Machine-learning estimates, not calculations

surrogate HSE06 gives Ag on Ga's site next to Sc on Ga's site in wurtzite GaN (P63mc) a binding energy (positive if they attract) (between neutral defects) of 0.08 eV.
ML-HSE06 predicts that Sn on Ga's site next to interstitial Cl in zinc-blende GaAs (remark: shallow levels aren't counted) has a transition level above valence band (+2/0) of 0.34 eV.
estimated HSE06 gives migration of interstitial Bi in HfZrO4 (Pc) (ordered ferroelectric, charge -1) a migration energy of 1.03 eV.
surrogate HSE06 gives one As atom in place of a host O atom paired with one F atom in an interstitial position at nearest-neighbour distance in tetragonal SrTiO3 (remark: shallow levels aren't counted) a position of the +6/+4 level above the VBM of 0.82 eV.
ML-predicted HSE06 predicts that the 1NN complex of a single Mg atom replacing La with a single C atom replacing O in hexagonal La2O3 (remark: shallow levels aren't counted) has a -2/-3 thermodynamic level below the CBM of 1.43 eV.
ML-predicted HSE06 predicts that substitutional S on the C site as a nearest neighbour of Nb substituting for Si in 4H-SiC has a binding energy for E_F pinned at mid-gap of 0.72 eV.
ML-estimated r2SCAN gives Ta_Ag + V_Ag complex in Ag (fcc) a rate-limiting migration barrier of 0.67 eV.
ML-predicted HSE06 gives Zr at a site normally held by In paired with the Ca_In substitutional defect at nearest-neighbour distance in bixbyite In2O3 a stabilization energy of the pair in Ca_In(0) + Zr_In(+1) → Ca_In–Zr_In(+1) of 0.25 eV.
ML-predicted HSE06 predicts that a defect pair of an interstitial N atom and an interstitial vanadium atom in monoclinic HfO2 (#14) (remark: shallow levels aren't counted) has an ε(2+/4+) − Ev of 1.58 eV.
ML-HSE06 predicts that a vacancy of Si next to interstitial K in zinc-blende SiGe (F-43m) (an ordered alloy) has a binding energy for v_Si(-2) + K_i(+1) → v_Si–K_i(-1) of 1.33 eV.
estimated HSE06 gives Ga replacing a Ti atom paired with Hf substituting for Ti in rutile (TiO2) (remark: shallow levels aren't counted) a transition level above valence band (0/-1) of 0.34 eV.
ML-predicted HSE06 gives Ni on interstitial sites carrying total charge +2 in Cu2O (cuprite) a migration barrier of 0.75 eV.
surrogate HSE06 gives a nearest-neighbor pair of a Sc_B substitution and O replacing a N atom in hexagonal BN (remark: shallow levels aren't counted) a thermodynamic 0/-1 level above the valence band of 5 eV.
surrogate HSE06 predicts that Cd substituting Al and migrating via a Al vacancy in the -4 charge state in Al2O3 (R-3c) (corundum) has a migration energy of 2.43 eV.
ML-estimated HSE06 predicts that a complex of C replacing a S atom and substitutional In on the Mo sublattice in bulk 2H-MoS2 (remark: shallow levels aren't counted) has a -1/-2 transition level relative to the CBM (downward) of 0.86 eV.
surrogate HSE06 predicts that Fe in interstitial configuration in the +3 charge state in WSe2 (P63/mmc) (bulk 2H) has a long-range migration barrier of 1.05 eV.
ML-estimated HSE06 predicts that one Si atom in place of a host In atom next to the Mn interstitial in zinc-blende InP (F-43m) has a binding energy of the pair in charge state +2 of -0.17 eV.
ML-HSE06 predicts that the C_Sn-Y_Sn pair in alpha-SnO has a binding energy (positive if they attract) (Fermi level at the conduction band's bottom) of 0.55 eV.
estimated r2SCAN predicts that W_C with a neighbouring V_C carrying total charge 0 in C (diamond-cubic) has a diffusion barrier of 8.75 eV.
ML-predicted HSE06 predicts that a single P atom replacing O next to the Zr vacancy in monoclinic ZrO2 (P21/c) (remark: shallow levels aren't counted) has a +5/+3 ionization level above the VBM of 1.54 eV.
ML-predicted r2SCAN predicts that Y on Cd moving with a neighbouring V_Cd with charge -1 in CdTe (zinc-blende) has an energy barrier for diffusion (excluding formation) of 1.27 eV.
ML-predicted HSE06 predicts that a complex of C substituting for Zn and a Cd_Zn substitution in sphalerite ZnSe has a binding energy for C_Zn(0) + Cd_Zn(0) → C_Zn–Cd_Zn(0) of 0.4 eV.
surrogate HSE06 predicts that the nearest-neighbour configuration of a single H interstitial and Nb at a site normally held by In in CuAu-I ordered InGaAs2 (P-4m2) (an ordered alloy) has a charge-neutral pair binding energy of 0.36 eV.
surrogate r2SCAN gives Sn_Mg bound to a nearest-neighbour Mg vacancy [-2] in MgO (Fm-3m) (rock-salt) an activation energy for migration of 2.42 eV.
ML-HSE06 predicts that an interstitial Cu atom paired with a single As atom replacing Si at nearest-neighbour distance in α-quartz SiO2 (remark: shallow levels aren't counted) has an energy of the +3/+2 transition below the conduction band bottom of 7.39 eV.
ML-predicted HSE06 predicts that Cd atom at an interstitial site in the 0 charge state in GeO2 (P3121) (α-quartz) has a migration barrier of 0.32 eV.
ML-HSE06 gives Hf on the Si sublattice immediately neighbouring Ca substituting for Si in Si2N2O (Cmc21) a binding energy for all-neutral constituents of 0.85 eV.
surrogate HSE06 predicts that C on O's site next to interstitial Fe in rutile SnO2 (P42/mnm) has a neutral-state association energy of 2.29 eV.
surrogate HSE06 predicts that a complex of the N interstitial and Be occupying one Al site at nearest-neighbour separation in wurtzite AlN has a pair binding energy (Be_Al(-1) + N_i(+1) → Be_Al–N_i(0)) of 1.68 eV.
ML-predicted HSE06 predicts that the C_Zr substitutional defect with Zn substituting for Si as its nearest neighbour in zircon, ZrSiO4 has a binding energy (positive if they attract) (C_Zr(0) + Zn_Si(0) → C_Zr–Zn_Si(0)) of 1.66 eV.
surrogate r2SCAN predicts that the Co interstitial in charge state +2 in rhombohedral LaAlO3 has an energy barrier for diffusion (excluding formation) of 2.18 eV.
ML-estimated HSE06 predicts that the Cr_i-Li_i complex in silicon has an energy gain upon Cr_i(+1) + Li_i(+1) → Cr_i–Li_i(+2) of -0.17 eV.